# Values estimated by a neural network for possibly hypothetical materials

Calculations on Al<sub>33.6</sub>Si<sub>7.1</sub>Ti<sub>1.3</sub>O<sub>39.4</sub>N<sub>18.6</sub> glass with ML-r²SCAN (remark: a learned potential made the glass) yield an energy of formation of -2.43 eV per atom.
With ML-r²SCAN, we obtain for amorphous Al45Mg26As25Sc4 oxide (remark: a learned potential made the glass) an energy of formation of -2.80 eV per atom.
Calculations on non-crystalline Ge19Te66Se15 with ML-r²SCAN+D3 (remark: a learned potential made the glass) yield an energy of formation of 0.04 eV per atom.
With ML-r²SCAN+D3, we obtain for non-crystalline Si18As10Sb72 (remark: a learned potential made the glass) an energy of formation of 0.03 eV per atom.
With ML-r²SCAN+D3, we obtain for non-crystalline Ge37As12La13Se38 (remark: a learned potential made the glass) an energy of formation of -0.43 eV per atom.
Calculations on non-crystalline 81.2SiO2–14.6MgO–4.2Al2O3 (mol%) with ML-r²SCAN (remark: a learned potential made the glass) yield an energy of formation of -2.92 eV per atom.
With ML-r²SCAN, we obtain for non-crystalline 39.9Y2O3–39.2SiO2–11.2MgO–9.8TiO2 (mol%) (remark: a learned potential made the glass) an energy of formation of -3.46 eV per atom.
Calculations on non-crystalline 37Y2O3–63SiO2 (mol%) with ML-r²SCAN (remark: a learned potential made the glass) yield an energy of formation of -3.41 eV per atom.